Neural-network predictions for possibly hypothetical materials (not calculations).

formula	space group	case	theory	remark	result
CaNi₃AgB	#191	-	ML-r2SCAN meta-GGA	-	bulk modulus 129 GPa
RbPrSe₂ (0001) [R3̄m]/GdInO₃ (110) [Pnma] heterojunction	-	-	ML-r2SCAN+rVV10 with HSE06 band edges	4f levels left out	valence offset (film less substrate) 2.5 eV
TbPS₄	#14	neutral Tb monovacancy (VTb), Tb-rich limit	ML-r2SCAN meta-GGA	-	formation energy 8.8 eV
Au (001) on Ga-terminated Ti₂GaC (0001)	-	-	ML-r2SCAN+rVV10	this method failed a lab check	work of separation 2.8 J/m²
MgSeO₄	#63	substitutional S impurity at the O site (SO)	ML-r2SCAN with HSE06 band edges	further charges may be stable	transition level above valence band (+1/0) 2.9 eV
AgSnO(PO₄)	#15	Sn antisite on the P site (SnP)	ML-HSE06 hybrid DFT	further charges may be stable	transition level above valence band (0/-1) 0.9 eV
Ce₄Ge₃PbO₁₄	#36	-	ML-r2SCAN+U	-	bulk modulus 136 GPa
La4Hf2Ir2S7O7	P1	-	ML-HSE06 hybrid DFT	-	predicted band gap 1.3 eV